Machine-learning estimates, not calculations

Hf0.5Zr0.5O2 in hafnia's polar orthorhombic form, with Hf and Zr in alternate (001) planes, vacant Zr site paired with a F_i interstitial; ML-estimated HSE06 (remark: shallow levels aren't counted); transition level below conduction band (-1/-3) 3.64 eV
α-GaN, arsenic atom occupying a nitrogen site paired with a manganese interstitial; ML-HSE06 (remark: shallow levels aren't counted); +2/+1 transition level relative to the CBM (downward) 1.57 eV
c-Si, Mn_i interstitial beside an extra, interstitial Be atom; ML-estimated HSE06 (remark: shallow levels aren't counted); energy of the +2/+1 transition below the conduction band bottom 1.01 eV
rhombohedral LaAlO3, C_La substitution paired with an extra, interstitial sodium atom; ML-HSE06 (remark: shallow levels aren't counted); E_C − ε(-4/-6) 0.01 eV
zinc-blende GaSb in F-43m, substitutional sulfur on the antimony sublattice beside aluminum on the gallium site; estimated HSE06 (remark: shallow levels aren't counted); charge transition level (+1/-1) below the conduction band minimum 0.08 eV
zinc-blende AlAs, F interstitial beside a missing As atom; estimated HSE06 (remark: shallow levels aren't counted); transition level below conduction band (0/-1) 0.27 eV
3C-SiC, nearest-neighbor pair of a N atom occupying a C site and a Cl_C substitution; ML-estimated HSE06 (remark: shallow levels aren't counted); CBM-referenced depth of ε(+4/+3) 1.38 eV
diamond-cubic germanium in Fd-3m, no. 227, vanadium substitutional neighboring Li at an interstitial site; ML-estimated HSE06 (remark: shallow levels aren't counted); (2+/0) transition level below the conduction band 0.68 eV
alpha-Al2O3 in R-3c, Fe_Al-Si_O complex; ML-predicted HSE06 (remark: shallow levels aren't counted); transition level below conduction band (-1/-2) 2.88 eV
zinc-blende InP, As on In's site next to Ge on In's site; estimated HSE06 (remark: shallow levels aren't counted); transition level below conduction band (+2/+1) 0.79 eV
w-AlN, arsenic substituting for nitrogen next to tin in place of one aluminum atom; estimated HSE06 (remark: shallow levels aren't counted); distance of the +1/-1 level below the conduction band 1.31 eV
zircon, ZrSiO4, extra Ni atom between lattice sites and Re at a site normally held by Si side by side; ML-predicted HSE06 (remark: shallow levels aren't counted); transition level below conduction band (+1/0) 2.29 eV
beta-Ga2O3 in C2/m, first-neighbour pair formed by Zn occupying one Ga site and the Mo_Ga substitutional defect; ML-HSE06 (remark: shallow levels aren't counted); CBM-referenced depth of ε(+1/0) 1.7 eV
α-quartz SiO2, complex of a nitrogen atom occupying an oxygen site and a silicon vacancy; estimated HSE06 (remark: shallow levels aren't counted); CBM-referenced depth of ε(-1/-3) 2.39 eV
rock-salt MgO, P_O-P_O complex; ML-estimated HSE06 (remark: shallow levels aren't counted); charge transition level (+1/0) below the conduction band minimum 3.85 eV
monoclinic HfO2 in P21/c, Mg_Hf substitution beside lutetium at a hafnium site; ML-HSE06 (remark: shallow levels aren't counted); transition level below conduction band (0/-1) 4.75 eV